K2LiVO4 (C2/m) by ML-r2SCAN → electronic dielectric constant 2.75
SbPb/Al2O3 by ML-r2SCAN (remark: a learned potential made the glass; this method failed a lab check) → effective work function 4.23 eV
non-crystalline germanium-silicon-tellurium-selenium (18 at.% Ge, 11 at.% Si, 64 at.% Te and 7 at.% Se) by an ML model of a learned potential → mass density (ρ) 4.86 g cm⁻³
Lu16HfZr15O56 (Cm) by ML-r2SCAN → bulk modulus K 173 GPa
Cu with Ca in solid solution (800 K) by ML-r2SCAN → grain boundary segregation free energy -1.33 eV
β-AlGaO3/β-AlInxGa1−xO3 (x = 0.25) heterostructure (substrate: β-Ga2O3(010)) by an ML model of a dielectric-dependent hybrid+SOC (remark: this method failed a lab check) → Ev(β-AlGaO3) - Ev(β-AlIn0.25Ga0.75O3) 0.08 eV
Cr3Ag2(1 0 5) surface (I4/mmm) by ML-r2SCAN+rVV10 → work function Φ 4.41 eV
Sc4Ru2IrSn (R-3m) by ML-r2SCAN → ħω_p 3.62 eV
amorphous iron-yttrium-boron (60 at.% Fe, 13 at.% Y and 27 at.% B) by ML-r2SCAN (remark: a learned potential made the glass; the modulus is about 15% above a fully relaxed glass's) → Young's modulus 134 GPa
Gd (P63/mmc), dilute Y solute by ML-r2SCAN → impurity solution energy relative to its pure element 0.18 eV
As2PtZrO6 (C2), O vacancy by ML-DD-RSH-CAM (remark: further charges may be stable) → charge-state transition level (+1/0) referenced to the VBM 2.01 eV
S4MnInGaAl (Pmmm), (021) surface by ML-r2SCAN → work function Φ 4.66 eV
Ba2Ge3S8 (C2/m), at 300 kelvin by ML-r2SCAN+rVV10 → isotopically pure κph 1.14 W m-1 K-1
AgYO2 (P63/mmc) by ML-r2SCAN (remark: without LO-TO splitting) → highest phonon wavenumber at q = 0 (without LO–TO splitting) 641 1/cm
C13H13NO2 (P21), (122) surface by ML-r2SCAN → ionisation energy 5.46 eV
Ag16Sn7IrPo8S16(0 1 0) surface (Fmm2) by ML-r2SCAN+rVV10 → γ_surf 0.45 J/m²